Machine-learning estimates

- calcium (Ca) (space group P6<sub>3</sub>/mmc), isolated Co impurity: ML-r2SCAN enthalpy of solution from the pure element 1.1 eV
- BeSiSb<sub>2</sub> (space group I-42d): ML-HSE06 predicted energy gap 1.0 eV
- Li<sub>3</sub>LaBi<sub>2</sub>S<sub>6</sub> (space group C2/m), (20-1) slab: ML-r2SCAN specific surface energy 0.4 J m⁻²
- TaZn<sub>2</sub>BSb<sub>2</sub>N<sub>6</sub> (space group P2<sub>1</sub>): ML-HSE06 predicted energy gap 2.2 eV